Rough figures, taken from calculations and perturbed at random.

For reference, the approximate HSE06 + spin-orbit coupling segregation energy from the bulk for silicon contacted by amorphous Ti$_{0.50}$Si$_{0.50}$ (sample 5) with B in place of Si at site 1 of plane 5 (4 neighboring Si atoms) is -0.94 eV.
The approximate r2SCAN (VASP, relaxed, k points: 4) result for the segregation energy from the bulk of silicon contacted by amorphous Ti$_{0.50}$Si$_{0.50}$ (sample 26) with B in place of Si at site 1 of plane 4 (4 neighboring Si atoms) is -0.94 eV.
The approximate HSE06 + spin-orbit coupling prediction for the segregation energy from the bulk of the antimony interstitial at site 1 (5 Hf and 5 Si neighbours) in an amorphous Hf$_{0.50}$Si$_{0.50}$ contact layer on silicon (sample 2) is about 0.30 eV.
For Sn for Si in plane 2 (site 2, with 1 Hf and 4 Si as neighbours) at a contact of amorphous Hf0.50Si0.50 on Si, sample 3, approximate r2SCAN (VASP, relaxed, spin orbit: False) gives the segregation energy from the bulk as -0.4 eV.
The approximate HSE06 + spin-orbit coupling number for the segregation energy from the bulk of As substituting for Si in atomic layer 1 of the interface between amorphous Co$_{0.50}$Si$_{0.50}$ and Si (site 1, coordinated by 1 Co and 3 Si, sample 2) is -0.84 eV.
We consider S substituting for Si in atomic layer 2 of the interface between amorphous Co$_{0.50}$Si$_{0.50}$ and Si (site 4, coordinated by 1 Co and 4 Si, sample 2), for which the approximate r2SCAN (VASP, relaxed, k points: 4) segregation energy from the bulk is about -1.54 eV.
For As substituting for Ge in atomic layer 1 of the interface between amorphous Ti$_{0.50}$Ge$_{0.50}$ and Ge (site 3, coordinated by 2 Ti and 3 Ge, sample 1), the approximate r2SCAN (VASP, unrelaxed) segregation energy from the bulk is -1.00 eV.
According to approximate HSE06 + spin-orbit coupling, the segregation energy from the bulk for B for Si in plane 4 (site 1, with 4 Si as neighbours) at a contact of amorphous Ni0.50Si0.50 on Si, sample 1 equals about -0.40 eV.
The entry for substitutional As on Si site 2 (2 Ge and 2 Si neighbors) in layer 4 of the a-Ti$_{0.62}$(Si,Ge)0.38/Si$_{0.5}$Ge$_{0.5}$ interface (sample 1) records the approximate r2SCAN (VASP, relaxed, k points: 4) segregation energy from the bulk as -0.70 eV.
What does approximate r2SCAN (Ansatz, unrelaxed, k points: 4) give for the segregation energy from the bulk of sample 3 of the Si$_{0.5}$Ge$_{0.5}$/amorphous Ni$_{0.50}$(Si,Ge)0.50 junction with P in place of Si at site 1 of plane 4 (coordination shell: 4 Si)? -0.5 eV.
The approximate r2SCAN (VASP, relaxed) segregation energy from the bulk for germanium contacted by amorphous Ti$_{0.50}$Ge$_{0.50}$ (sample 1) with C in place of Ge at site 2 of plane 2 (4 neighboring Ge atoms) is -0.25 eV.
The entry for Se substituting for Si in atomic layer 1 of the interface between amorphous Ti$_{0.50}$Si$_{0.50}$ and Si (site 3, coordinated by 4 Ti and 2 Si, sample 14) records the approximate r2SCAN (VASP, relaxed, force limit: 0.01) segregation energy from the bulk as about -1.7 eV.
